Task: estimate the ML-r2SCAN meta-GGA result for Sc2Co3Zn (space group P63/mmc).
Answer: imaginary part of the interband dielectric function at 2 eV 22.7

Q: What does ML-r2SCAN+rVV10 give for La₄N₃ (space group C2/m, #12)?
A: The cohesive energy (E_coh) is 5.85 eV atom⁻¹.

Task: estimate the ML-r2SCAN+rVV10 result for C₆H₁₃N₃O₁₁S₂Zn₂ (space group P1̄, #2).
Answer: energy offset of the second conduction band from the first 0.07 eV

Q: What does ML-r2SCAN meta-GGA give for Y10Mg2Al7B2Au5 (space group Cmc21)?
A: The avg. Im ε_inter for λ from 800 to 2500 nm is 35.8.

Task: estimate the ML-r2SCAN meta-GGA result for Ag₂CuZnF₆ (space group P2₁/c, #14).
Answer: ρ 6.13 g/cm^3

Task: estimate the ML-r2SCAN+rVV10 result for Ba₅Np₃Se₆S₂ (space group Cm, #8).
Answer: imaginary part of the interband dielectric function at 5 eV 5.52

Task: estimate the ML-r2SCAN+rVV10 result for Rh₂GeTe₂ (space group P6₃/mmc, #194).
Answer: K/μ 2.46

Task: estimate the ML-r2SCAN meta-GGA result for Cs₃AlO₃ (space group C2/m, #12).
Answer: infrared intensity I_IR of the strongest IR-active phonon 779 km/mol

Task: estimate the ML-r2SCAN+rVV10 result for La₂₁Ni₂Ir₁₄PtS₁₁ (space group I4, #79).
Answer: elastic stiffness C44 34.9 GPa

Task: estimate the ML-r2SCAN meta-GGA result for the (100) face of Cd₃Sn₂O₇ (space group Cmc2₁, #36).
Answer: mean of the two principal surface stresses (tension positive) -0.01 N/m

Q: What does ML-r2SCAN meta-GGA give for ZnPdMoO₆ (space group P4₂nm, #102)?
A: The conduction-band effective mass parallel to the ab plane is 0.69 m₀.

Task: estimate the ML-r2SCAN+rVV10 and r2SCAN result for K₆HgS₄ (space group P6₃mc, #186).
Answer: elastic stiffness C13 19 GPa